Surrogate-model predictions

Formula & Space group & Case & Method & Remark & (0/−) acceptor level above the valence band [eV] \\
\hline
HfO2 & Pca21 & La on Hf's site next to interstitial vanadium (V, which isn't a vacancy) & ML-predicted HSE06 & shallow levels aren't counted & 4.35 \\